Approximate values from a learned model for known or invented materials (not calculations):

| compound | symmetry | case | method | ionization energy [eV] |
|---|---|---|---|---|
| Cu3O4Zn | No. 65 | (120)-oriented surface, from the bulk band edges | ML-r2SCAN | 5.08 |